compound; space group; system; functional; remark; result
W₂NiS₆; P-3m1; -; ML-r2SCAN+rVV10; -; G-modulus 36.4 GPa
glassy Si-Al-La-O (cation ratio Si:Al:La = 60:35:5); -; -; ML-r2SCAN; a learned potential made the glass; formation energy per atom (ΔEf) -3.02 eV atom⁻¹
V₃Mn₉Ti₆Si₃Ge; Cm; -; ML-r2SCAN; -; predicted bandgap 0.00 eV
(0 1 0)-oriented Mn₁₂Ta₂Zr₅ surface; Immm; -; ML-r2SCAN; -; E_vac − EF 3.86 eV
interface between La₂Sb and F-terminated diamond(110); -; -; ML-r2SCAN; -; interfacial energy -5.24 J m-2
K2Y2NpS6; C2/m; -; ML-r2SCAN+rVV10, without spin-orbit coupling, averaged at 300 K, over all directions; -; mean hole effective mass mh* 12.7 m_e
(1 1 1)-oriented Heusler AlFeNi₂ surface; -; -; an ML model of the study of adsorption in HSE06+D4 (starting from r2SCAN's structures); -; hydrogen adsorption energy E_ads at the HSE06-D4 level -0.77 eV
Al₂BaSe₄; I4₁/a; -; ML-r2SCAN; -; static relative permittivity 9.2
(1 0 1)-oriented PtLa₂CaSr surface; P4/mmm; -; ML-r2SCAN; -; r²SCAN ΔE_ads(H) -0.87 eV
In dissolved in Ag at 800 K; -; -; ML-r2SCAN; -; grain-boundary segregation free energy ΔG_seg -0.11 eV
ordered In₀.₁₂₅Al₀.₈₇₅Sb; Pmn2₁; -; ML-r2SCAN+rVV10; -; effective mass of electrons 0.33 m_e
(1 0 1)-oriented Cs₃Fr₃I₄O surface; I-4; -; ML-r2SCAN+rVV10; -; valence band maximum below the vacuum level 3.62 eV
Cu6ZnO4(SO4); I41/amd; -; ML-GW (G0W0 from HSE06); -; predicted bandgap 1.38 eV
Cs₂SO₃; P2₁/c; -; ML-r2SCAN+rVV10; -; directionally averaged lattice thermal conductivity κl at 300 K for a monoisotopic composition (Peierls–Boltzmann equation, r2SCAN) 0.57 W m⁻¹ K⁻¹
bilayer FeTe; -; -; ML-r2SCAN+rVV10; this method failed a lab check; separation energy per unit area 0.324 J m-2
Ga₂Au₂ScCa; P-3m1; -; ML-r2SCAN; -; unscreened plasma frequency 4.57 eV
Li2AuVO2; P-3m1; -; ML-r2SCAN; -; room-temperature resistivity 28.8 μΩ·cm
interface between LaNi₃ and SiGe(110); -; -; ML-r2SCAN; -; interfacial energy -0.86 J m-2
interface between YIn and AlGaN₂(10-10); -; -; ML-r2SCAN with HSE06 band edges; this method failed a lab check; Schottky barrier Φn 1.84 eV
BaDySnTe3; Cmcm; Sn migration by the vacancy mechanism, charge: 1, path: the easiest; ML-r2SCAN+rVV10 on a learned potential's paths; -; migration barrier 1.17 eV
Ru₂SrBaO₈; R-3; -; ML-rev-vdW-DF2; -; predicted bandgap 0.82 eV
AlIrFeTi; F-43m; -; ML-r2SCAN; -; hole effective mass mh* 0.38 m_e
TaBeCu; Pnma; (011) surface; ML-r2SCAN; -; E_vac − EF 4.42 eV
RaClF; P4/nmm; -; ML-r2SCAN+rVV10; -; hole effective mass mh* 3.3 m_e
glassy Sc-doped Ta₂O₅ (7 cation % Sc); -; -; ML-r2SCAN+rVV10; a learned potential made the glass; ρ 7.36 g/cm3
amorphous Si38Ge23Te13S26; -; -; ML-r2SCAN with HSE06's shift; "a learned potential made the glass; this method failed a lab check"; predicted optical band gap Eg from the Tauc plot 1.07 eV
AuBi₂Si₃O₁₂P; P2₁3; temperature: 300; ML-r2SCAN; -; directionally averaged lattice thermal conductivity κl at 300 K for a monoisotopic composition (Peierls–Boltzmann equation, r2SCAN) 1.13 W m⁻¹ K⁻¹
junction between KNbO₃ and PbHf₀.₅Zr₀.₅O₃ (substrate: KTaO₃(001)); -; -; an ML model of a dielectric-dependent hybrid with spin–orbit coupling; this method failed a lab check; conduction-band edge of PbZr₀.₅Hf₀.₅O₃ above that of KNbO₃ 0.89 eV
BiAgCd₂Zn₂S₆; I-4; -; ML-HSE06; -; ε_inf 6.29
glassy germanium-arsenic-tellurium (12 at.% Ge, 27 at.% As and 61 at.% Te); -; -; ML-r2SCAN+rVV10; a learned potential made the glass; ρ 5.34 g/cm3
Au2InSb; C2; -; ML-r2SCAN; -; incompressibility 77 GPa
GaZn₂PN₄; Pmn2₁; temperature: 300 K; ML-r2SCAN; -; phonon thermal conductivity of the isotopically pure crystal 47 W m⁻¹ K⁻¹